{"compound": "Yb", "space_group": "I4/mmm, No. 139", "system": "iron dissolved at low concentration", "method": "ML-DFT-r2SCAN", "enthalpy of solution from the pure element [eV]": 1.31}